Predictions of a model fitted to DFT for materials that may not exist (not simulated directly)

With ML-r2SCAN, we obtain for titanium cadmium carbide (Ti7Cd3C4) (R-3m, no. 166) a shear modulus of elasticity of 81 GPa.
Calculations on P-site O (OP) in ZnGaPS (R3m, no. 160) with an ML model of the study of a defect (r2SCAN, against HSE06's band edges) (remark: further charges may be stable) yield a defect formation energy (DFE) with EF at the center of the band gap, under defect-favoring growth conditions of 2.04 eV.
Calculations on the ZnTiO3(0001)–In(101) interface with ML-r2SCAN+rVV10 (remark: this method failed a lab check) yield an interface separation energy of 0.82 J/m².
With ML-r2SCAN with HSE06 band edges, we obtain for antisite As on the O sublattice (AsO) in La2YBi3As6O24 (Fmmm, no. 69) (defect formation energy minimized over growth conditions) (remark: further charges may be stable) a formation energy for EF in the middle of the band gap of 4.18 eV.
With ML-r2SCAN, we obtain for the (001) face of Y4CSe4 (I4/m, no. 87) a VBM depth below vacuum of 4.57 eV.
With ML-r2SCAN with hybrid band edges, we obtain for a-Sc0.8Ga0.2O1.9 on a GaN substrate (remark: a learned potential made the glass; this method failed a lab check) a conduction band offset (CBO, Sc0.8Ga0.2O1.9 minus GaN) of 1.80 eV.
With ML-r2SCAN+rVV10, we obtain for Zn2SnTePtSe2 (Pbca, no. 61) a predicted energy gap of 0.39 eV.
Calculations on amorphous Si43Y34Ti23 oxide with an ML model of a learned potential yield a mass density of 3.72 g cm⁻³.
With ML-r2SCAN+rVV10 with HSE06 band edges, we obtain for N on Ge's site in GeS2 (I41/acd) (remark: further charges may be stable) an E(−/0) - E_VBM of 1.79 eV.
Calculations on a Ti2Pd/c-BN(001) Schottky contact with ML-r2SCAN yield an interface energy E_int of 2.29 J/m².
With ML-r2SCAN+rVV10, we obtain for the Al2SiO5(001)–NiAl(110) interface (remark: this method failed a lab check) an interface separation energy of 0.91 J/m².
With ML-r2SCAN, we obtain for the (26-1) surface of La9Al3N2 (C2/m) a work function Φ of 2.76 eV.
Calculations on the (001) face of barium lanthanum protactinium sulfide (Ba2LaPaS6) (P21/c, no. 14) with ML-r2SCAN+rVV10 yield a surface energy σ of 0.72 J/m².
With ML-r2SCAN, we obtain for the (131) surface of Mg2BaO3 (Cmcm) a VBM depth below vacuum of 4.35 eV.
Calculations on intermetallic Sn4Al3 (C2/m, no. 12) with ML-r2SCAN, quasi-harmonic to first order yield a mean linear thermal expansion coefficient at room temperature from r2SCAN of 14.7 10⁻⁶/K.
With ML-r2SCAN, we obtain for the (110) face of intermetallic Ti3NiPt2 (Cmmm, no. 65) a surface energy σ of 2.17 J/m².
Calculations on melt-quenched amorphous SiO2-Al2O3-TiO2 (28.2 mol% Al2O3 and 12.8 mol% TiO2, balance SiO2) with an ML model of a learned potential yield a mass density of 2.52 g cm⁻³.
Calculations on O-site N (NO) in YFO (YFeO3) (R32, no. 155) with ML-r2SCAN with HSE06 band edges (remark: further charges may be stable) yield an E(−/0) - E_VBM of 1.73 eV.
Calculations on vanadium tungsten cobalt silicide (V2W4Co6Si) (R-3m, no. 166) with ML-r2SCAN yield an E_form of -0.14 eV/atom.
Calculations on the SiSe2(010) [Ibam]/SrWO4(001) [I41/a] heterojunction with ML-r2SCAN+rVV10 with HSE06 band edges yield a ΔEv (SiSe2 relative to SrWO4) of 1.80 eV.
Calculations on the (001) face of magnesium cadmium zinc sulfide (Mg2CdZn2S5) (Imm2, no. 44) with ML-r2SCAN+rVV10 yield a VBM depth below vacuum of 6.55 eV.
With ML-HSE06, we obtain for Ca16Ge15O46(CO2) (P-1) a predicted energy gap of 3.66 eV.
With ML-r2SCAN+rVV10, we obtain for melt-quenched amorphous Mg0.89Al0.11OxNy (N/(N+O) = 0.35) (remark: a learned potential made the glass) a mass density of 2.83 g cm⁻³.
With ML-r2SCAN, we obtain for Ca as a dilute alloying solute in fcc copper a solution enthalpy referenced to the pure solute element of 1.51 eV.